| crystal | method | remark | reversible work per unit area to separate the interface into two free surfaces [J/m^2] |
|---|---|---|---|
| Au(001) in contact with SrO(001) | ML-r2SCAN+rVV10 | this method failed a lab check | 0.91 |
| La(111) in contact with Ga-terminated Ti2GaC(0001) | ML-r2SCAN+rVV10 | this method failed a lab check | 2.71 |